Q: What does ML-r2SCAN give for lithium ditellurite [C2/m]?
A: The predicted band gap is 3.2 eV.

Task: estimate the ML-r2SCAN result for RbYCr2O8 [P-3].
Answer: hole mass 6 m_e